Estimated by a model fitted to DFT

| Crystal | Theory | Remark | Interfacial work of separation [J m-2] |
|---|---|---|---|
| P6_3/mmc Ti3Al(10-10)/Fm-3m Rb2S(111) | surrogate r2SCAN+rVV10 | this method failed a lab check: work of separation | 1.1 |
| P-3m1 Ta2C(01-11)/Imm2 Cu2GeTe3(101) | surrogate r2SCAN+rVV10 | - | 2.2 |
| P-6m2 MoC(10-10)/Pm-3m NbIr3(100) | surrogate r2SCAN+rVV10 | - | 5.8 |
| C2/c Ta6S(100)/Pca2_1 ZrO2(100) | surrogate r2SCAN+rVV10 | this method failed a lab check: work of separation | 2.3 |
| AgMg(110)/Fe2P-type Pd2Si(11−21) stack | surrogate r2SCAN+rVV10 | this method has passed no lab check, and failed one on pairs that react | 2.4 |
| P-62m TaN(10-10)/R-3 Pd20Te7(11-20) | surrogate r2SCAN+rVV10 | - | 3.2 |
| Pm-3m YbIn(100)/Pca2_1 PtGeSe(010) | surrogate r2SCAN+rVV10 | this method failed a lab check: work of separation | 2.1 |
| Pm-3m ZrRu(110)/Fd-3m Si(110) | surrogate r2SCAN+rVV10 | this method failed a lab check: work of separation | 3.8 |
| Pm-3m RuAl(100)/Pa-3 PdAs2(111) | surrogate r2SCAN+rVV10 | - | 4.3 |
| Pm-3m YAg(110)/Fm-3m ZrB12(100) | surrogate r2SCAN+rVV10 | - | 3.4 |
| Fm-3m LaH2(111)/R-3m PtCoO2(01-12) | surrogate r2SCAN+rVV10 | - | 2.7 |
| Pbam Y4C5(100)/Fm-3m SrF2(111) | surrogate r2SCAN+rVV10 | this method failed a lab check: work of separation | 0.6 |